Machine-learned estimates follow: all values approximate what the named method would give, and none is a calculation or measurement. Some random noise has been added.

For reference, the ML-r2SCAN meta-GGA relaxed work of adhesion for Ti(0001) on Ga-terminated Ti2GaC(0001) (211 MAX type) with a sheet density of 5.3e14 P atoms per cm² trapped beneath the film (remark: not checked against measurements) is about 2.4 J/m².
Density functional theory with ML-r2SCAN meta-GGA puts the interfacial work of separation (both surfaces relaxed, impurity retained by the one that binds it more strongly) for the interface between Pt(111) and LiNbO3(11-20) (lithium niobate type) containing 3.7 C atoms per square nanometre (remark: not checked against measurements) at about 0.7 J/m².
In the ML-r2SCAN meta-GGA description of the Ti interstitial at the Ge(001) face beneath a layer of a-Lu0.8Nb0.2O1.7 (remark: an idealized interface; a learned potential made the glass), the interfacial segregation energy is about -3.44 eV.
As for As on O's site next to N on O's site in alpha-quartz GeO2 (P3121), the binding energy E_b (neutral pair from neutral constituents, positive means attraction) with ML-HSE06 hybrid DFT comes out at 1.92 eV.
The pairing energy (neutral defects, > 0 is attractive) for a nearest-neighbor Pt<sub>Si</sub>–Pd<sub>Si</sub> pair in diamond cubic elemental silicon (Fd-3m, cubic), according to ML-HSE06 hybrid DFT, is about 0.37 eV.
The ML-HSE06 hybrid DFT prediction for the binding energy E_b for neutral defects (positive = bound) of the Ni_{i}–Ru_{Ge} center in Ge is 1.6 eV.
For a system consisting of interstitial Zn trapped by a vacancy with three S on neighbouring lattice sites in diamond cubic Si, the ML-HSE06 hybrid DFT sequential binding energy (energy with which the preformed neutral cluster holds one further neutral interstitial) is 2.9 eV.
Within the ML-HSE06 hybrid DFT approximation, the pairing energy (neutral defects, energy released on pairing) for a complex of an interstitial S atom and F on a lattice site (S_i–F_Si) in silicon-I takes the value about 4.0 eV.
Modelling Sb substituting for Si at the plane of contact between Y and Si(110) (remark: an idealized interface) with ML-r2SCAN meta-GGA, one finds that the best-site segregation energy (interface minus semiconductor interior) is -1.3 eV.
In ML-r2SCAN+rVV10, the separation energy per unit area (after relaxation, impurity kept on the side that minimizes the energy) associated with an overlayer of TiN(001) on Y2O3(110) (bixbyite type) with H at 1/4 monolayer coverage at the buried interface (remark: this method failed a lab check: a work of adhesion's change between two substrates) is 1.1 J/m².
What does ML-r2SCAN meta-GGA give for the best-site segregation energy (interface minus semiconductor interior) of one Bi atom in place of a host Si atom at the Yb/Si(110) interface (remark: an idealized interface)? about -2.1 eV.
Result for the Be_Si substitutional defect at the interface of Si(001) with an overlayer of Bi (remark: an idealized interface), ML-r2SCAN meta-GGA level, segregation energy (minimum dopant energy over interface sites minus its energy within the semiconductor): -1.2 eV.
